Estimated by a model fitted to DFT

Calculations on the Zn_Zr-Hf_i pair in HfZrO4 in Pc (an ordered alloy) with estimated HSE06 yield an energy gain upon Zn_Zr(-2) + Hf_i(+2) → Zn_Zr–Hf_i(0) of 2 eV.